Estimated by a model fitted to DFT

monoclinic HfO2 [P21/c], Lu on Hf's site next to interstitial O | estimated HSE06 | association energy for Fermi level at the host's own trapped hole's level (energy released on pairing): 0.55 eV
4H-SiC [P63mc], Cl on C's site next to Ti on Si's site | surrogate HSE06 | association energy for Cl_C³⁺ + Ti_Si⁰ → (Cl_C-Ti_Si)³⁺ (energy released on pairing): 0.95 eV
2H-molybdenum disulphide, Mo-site Nb neighboring a S-site vacancy (Nb_Mo–V_S) | ML-estimated HSE06 | association energy for Nb_Mo⁻ + V_S⁰ → (Nb_Mo-V_S)⁻ (energy released on pairing): 0.06 eV
ordered Hf₀.₅Zr₀.₅O₂ [Pc, #7], Hf-site Be neighboring Hf-site Li (Be_Hf–Li_Hf), an ordered alloy | ML-HSE06 | association energy for neutral defects (energy released on pairing): 1.75 eV